Surrogate-model predictions

[ML-r²SCAN+rVV10] I4/mmm HfH2(112) grown on Pnna GeAsSe(001) (remark: this method failed a lab check: work of separation): interface separation energy = 1.11 J/m²